Surrogate-model predictions

Pnma YScO3(001) on P-4m2 InGaP2(100) [zincblende (110)] by ML-estimated r²SCAN+rVV10 → work of separation W_sep 1.54 J/m2
Fm-3m Cs2TeCl6(100) on P3121 GeO2(01-11) by ML-estimated r²SCAN+rVV10 → work of separation W_sep 0.4 J/m2